1. NpSb in Fm-3m, cubic: ML-r2SCAN states at Fermi level 0.173 per eV per atom
2. Mg<sub>4</sub>Ni<sub>2</sub>Bi<sub>5</sub> in P2/m, monoclinic: ML-r2SCAN states at Fermi level 0.414 per eV per atom
3. Co26Pt3 in R3m: ML-r2SCAN states at Fermi level 0.74 per eV per atom
4. V<sub>6</sub>CrIr in Amm2, orthorhombic: ML-r2SCAN states at Fermi level 0.74 per eV per atom
5. Sc<sub>3</sub>AuO in Pnma, orthorhombic: ML-r2SCAN states at Fermi level 0.310 per eV per atom
6. LaAg<sub>2</sub>Zn<sub>3</sub> in P6/mmm, hexagonal: ML-r2SCAN states at Fermi level 0.489 per eV per atom
7. Ba<sub>8</sub>Sn<sub>2</sub>P in C2/m, monoclinic: ML-r2SCAN states at Fermi level 0.362 per eV per atom
8. Er<sub>4</sub>ZnIn<sub>3</sub> in P4/mmm, tetragonal: ML-r2SCAN+rVV10 states at Fermi level 0.473 per eV per atom
9. YAg<sub>4</sub>Rh<sub>2</sub> in P4<sub>2</sub>/mnm, tetragonal: ML-r2SCAN states at Fermi level 0.453 per eV per atom
10. Sr<sub>5</sub>HgMg<sub>2</sub> in I4/mcm, tetragonal: ML-r2SCAN+rVV10 states at Fermi level 0.91 per eV per atom
11. Hf5MgAl3 in P1: ML-r2SCAN states at Fermi level 0.66 per eV per atom
12. HfPt8Ga2 in P-3m1: ML-r2SCAN states at Fermi level 0.503 per eV per atom
13. La2YEr3Cd12 in C2/m: ML-r2SCAN states at Fermi level 0.63 per eV per atom
14. Bi<sub>3</sub>Sc<sub>2</sub>S<sub>7</sub> in P-43m, cubic: ML-r2SCAN states at Fermi level 0.392 per eV per atom
15. W<sub>11</sub>Ru<sub>5</sub> in Pm, monoclinic: ML-PBEsol states at Fermi level 0.72 per eV per atom
16. LiLaZrTiTe<sub>6</sub> in P1, triclinic: ML-r2SCAN states at Fermi level 0.141 per eV per atom